ML estimates for possibly hypothetical materials (not calculations):

Calculations on VInZnO<sub>4</sub> (C2/m, #12) with ML-HSE yield a high-frequency relative permittivity of 4.2.

With ML-HSE, we obtain for NH4AmHP3O10 (P-1) a high-frequency relative permittivity of 2.6.